La8As7PRu8N7O (space group P4/nmm); ML-DFT-r2SCAN; free-carrier plasma frequency: 2.64 eV
Zr2Pd9Bi (space group P4/mmm); ML-DFT-r2SCAN; free-carrier plasma frequency: 2.61 eV
Ba2CrO4 (space group I4/mmm); ML-DFT-r2SCAN; free-carrier plasma frequency: 1.27 eV
Y3Pd2Ag3 (space group Cmcm); ML-r2SCAN+rVV10; free-carrier plasma frequency: 3.19 eV
HfSc8C3N (space group C2/m); ML-DFT-r2SCAN; free-carrier plasma frequency: 1.94 eV
HoIrGa (space group P-62m); ML-DFT-r2SCAN; free-carrier plasma frequency: 3.42 eV
SrLa2Zn2In2W8 (space group C2/m); ML-DFT-r2SCAN; free-carrier plasma frequency: 2.72 eV
MnFe3Al4 (space group P3m1); ML-DFT-r2SCAN; free-carrier plasma frequency: 2.83 eV
Sc3Zn2Al (space group P4/mmm); ML-DFT-r2SCAN; free-carrier plasma frequency: 3.57 eV
Y4Sc6Ge5Te5 (space group P3); ML-r2SCAN+rVV10; free-carrier plasma frequency: 1.59 eV
Na3C2Sb (space group R-3m); ML-r2SCAN, from the Fermi surface; directionally averaged Drude plasma energy: 2.16 eV
BaRh2B5 (space group Immm); ML-DFT-r2SCAN; free-carrier plasma frequency: 3.81 eV
MgTaFe4 (space group F-43m); ML-DFT-r2SCAN; free-carrier plasma frequency: 3.38 eV
NdB2Pt2Rh3Au6 (space group Cm); ML-DFT-r2SCAN; free-carrier plasma frequency: 3.69 eV
ZrZn11Al (space group C2/m); ML-DFT-r2SCAN; free-carrier plasma frequency: 4.94 eV
Sc2Pt3Si2 (space group I4/mcm); ML-DFT-r2SCAN; free-carrier plasma frequency: 2.32 eV